# Values estimated by a neural network for real and hypothetical materials (not first-principles results)

ML-r²SCAN run on orthorhombic Bi5Sc5Sm6O24 (Imm2) finished: static dielectric constant = 31
ML-r²SCAN+U, with HSE06's ε∞ run on Ir3FeGe2O8 (Pmc21) finished: static dielectric constant = 13
ML-r²SCAN run on monoclinic sodium germanate (P21/m) finished: static dielectric constant = 7
ML-r²SCAN run on trigonal Hf7Ca2O16 (P-31c) finished: static dielectric constant = 19
ML-r²SCAN run on monoclinic Ga6InAl3O14 (C2/m) finished: static dielectric constant = 14
ML-PBEsol+U run on Pb2FeMoO6 (R3) finished: static dielectric constant = 70
ML-r²SCAN and r²SCAN+rVV10 run on CsU3CdBr6Cl9 (Ibam) finished: static dielectric constant = 8
ML-r²SCAN, with HSE06's ε∞ run on monoclinic samarium oxymolybdate (C2/c) finished: static dielectric constant = 17
ML-r²SCAN run on orthorhombic PdLi2Ge2O7 (Imma) finished: static dielectric constant = 11
ML-r²SCAN and r²SCAN+rVV10 run on AgGe3P12H3N4O27 (P-1) finished: static dielectric constant = 5.7
ML-r²SCAN and r²SCAN+rVV10 run on monoclinic Ga4MgSrCl16 (C2/m) finished: static dielectric constant = 4.9
ML-r²SCAN and HSE06 run on La3ZrO7 (Amm2) finished: static dielectric constant = 24